Learned estimates of DFT results for known or invented materials (not calculations):

[ML-r2SCAN+rVV10] Hf(0001) on TaC(110) (rock salt structure) (remark: this method failed a lab check): work of separation = 5.31 J/m²
[ML-r2SCAN+rVV10] Pb(111)/SrMoO4(112) (remark: this method failed a lab check): work of separation = 0.38 J/m²
[ML-r2SCAN+rVV10] Sr(001)/LaOBr(001) (remark: this method failed a lab check): work of separation = 0.31 J/m²
[ML-r2SCAN+rVV10] Pb(111)/B-terminated W2B(001) (remark: this method failed a lab check): work of separation = 1.47 J/m²
[ML-r2SCAN+rVV10] Sr(111)/Hf-terminated SrHfO3(010) (remark: this method failed a lab check): work of separation = 1.41 J/m²
[ML-r2SCAN+rVV10] TiAl(101) on Al2SiO5(001) (andalusite structure) (remark: this method failed a lab check): work of separation = 1.33 J/m²
[ML-r2SCAN+rVV10] NiAl(110)/Ta2C(0001) (remark: this method failed a lab check): work of separation = 4.47 J/m²
[ML-r2SCAN+rVV10] Ir(001)/ZnTiO3(0001) (remark: this method failed a lab check): work of separation = 1.34 J/m²
[ML-r2SCAN+rVV10] Ga(010)/PbO(001) (remark: this method failed a lab check): work of separation = 0.43 J/m²
[ML-r2SCAN+rVV10] V(110)/C54-type TiSi2(010) (remark: this method failed a lab check): work of separation = 4.48 J/m²
[ML-r2SCAN+rVV10] Pt(111) on Al-ended Ti2AlC(0001) (211 MAX structure) (remark: this method failed a lab check): work of separation = 4.85 J/m²
[ML-r2SCAN+rVV10] Co(0001)/V-terminated SrVO3(001) (remark: this method failed a lab check): work of separation = 1.90 J/m²